Estimated by a model fitted to DFT

[ML-HSE06] wurtzite ZnO [P63mc], complex of Li replacing a Zn atom and interstitial Fe: binding energy associated with Li_Zn(-1) + Fe_i(+3) → Li_Zn–Fe_i(+2) = 2.44 eV
[ML-HSE06] hexagonal La2O3, complex of arsenic substituting for lanthanum and fluorine replacing an oxygen atom: binding energy (positive if they attract) (As_La(0) + F_O(+1) → As_La–F_O(+1)) = 0.33 eV